Predictions of a model fitted to DFT (not first-principles results).

Task: estimate the ML model of a calculation of effective masses (r2SCAN on HSE06's structure, without spin-orbit coupling) result for Zn2Si3CN4 in F222.
Answer: direction-averaged hole mass 1.39 m_0

Q: What does ML-r²SCAN give for the (010) surface plane of monoclinic Hg2InBi5 intermetallic in Cm?
A: The electron work function is 4.04 eV.